Properties predicted by machine learning for known or invented materials (not first-principles results).

amorphous Hf48Lu37Ti15 oxide / ML-r2SCAN+rVV10 (remark: a learned potential made the glass) / elastic modulus (E): 133 GPa
a-NbTaN (atomic ratio Nb:Ta:N = 27:2:71) / ML-r2SCAN (remark: a learned potential made the glass; the modulus is about 15% above a fully relaxed glass's) / elastic modulus (E): 116 GPa
a-Ge13.6Ti7.5Sr7.5Te7.2O64.2 / ML-r2SCAN+rVV10 (remark: a learned potential made the glass) / elastic modulus (E): 61 GPa
amorphous Se-Te-As-S (19 at.% Te, 17 at.% As and 13 at.% S, balance Se) / ML-r2SCAN+rVV10 (remark: a learned potential made the glass) / elastic modulus (E): 15 GPa
a-Si34.2La2.3Y1.1O40.6N21.9 / ML-r2SCAN+rVV10 (remark: a learned potential made the glass) / elastic modulus (E): 121 GPa
a-Hf18.1Zn15.5Ta4.2O62.2 / ML-r2SCAN+rVV10 (remark: a learned potential made the glass) / elastic modulus (E): 121 GPa
a-AlH (atomic ratio Al:H = 78:22, 1.839 g/cm3) / ML-r2SCAN+rVV10 (remark: a learned potential made the glass) / elastic modulus (E): 69 GPa
a-Si31.5Hf6.9O31.4N30.2 / ML-r2SCAN+rVV10 (remark: a learned potential made the glass) / elastic modulus (E): 151 GPa